Estimates, from a fitted model

# ML-estimated forbidden gap [electronvolts]
AlAg1.6625Li0.0875Sb5.75Se11: 1.0
ErMnSeO6: 2.5
Ta$_2$P$_3$O$_{12}$: 5.0
NaSe2Sn: 1.2
In1.84Ga0.16Se3: 1.8
PrIn0.04B0.96O3: 5.4
Ba$_2$GdTaO$_6$: 4.6
InH$_{12}$C$_4$NO: 4.3
CuAlCl$_{0.32}$Br$_{3.68}$: 4.2
Rb$_2$TeBr$_4$I$_2$: 1.7
SrV$_4$BiAuO$_{14}$: 1.9
K2AuAsSe4: 1.5
Bi$_{0.99}$Rb$_{0.01}$VO$_3$ (#161): 1.1
As$_2$InSe$_6$Tl (#2): 1.5
Ba$_3$Hf$_2$S$_7$: 1.5
Hg$_4$ZnGa$_2$S$_8$: 2.0
Sr8Al10B12O41: 5.9
Tb3InO6: 4.2
MoO11P3Sc: 2.4
CsInTe2O6: 3.9
Cu$_3$AsF$_{12}$: 3.6
Mg$_{0.8}$Ni$_{0.2}$O (#225): 4.5
AsO$_2$F: 4.8
AgAl$_{0.99}$Ga$_{0.01}$Te$_2$: 2.2